1. Cu with Y in solid solution (400 K): ML-DFT (r2SCAN) segregation free energy at grain boundaries (ΔF_seg) -1.47 eV
2. CsGe₂I₅ [#12]: ML-r²SCAN+rVV10 effective mass of electrons 0.250 mₑ